Machine-learning estimates, not calculations

## Si3N4 in P63/m, interstitial Zr atom [+4], β-phase
ML-predicted HSE06 results
long-range migration barrier: 0.75 eV

## wurtzite AlN, Hf_i in charge state +4
ML-r2SCAN results
migration energy: 1.91 eV

## rutile TiO2, F atom at an interstitial site carrying total charge -1
ML-predicted r2SCAN results
long-range migration barrier: 0.65 eV

## InGaZnO4 in P2/m, Ti migration by the interstitial mechanism, ordered crystalline, charge +1
ML-estimated r2SCAN results
migration enthalpy: 1.03 eV

## fcc Ni, As on Ni moving with a neighbouring V_Ni
surrogate r2SCAN results
migration barrier: 1.25 eV

## bixbyite In2O3, vacancy-mediated C_O (V_O partner) in the 0 charge state
surrogate r2SCAN results
migration barrier: 1.93 eV

## HfO2 in P21/c, migration of interstitial P, monoclinic, charge +3
estimated r2SCAN results
diffusion barrier: 2.55 eV

## BAs, interstitial Ni in charge state +1, zinc-blende
ML-predicted r2SCAN results
diffusion barrier: 1.02 eV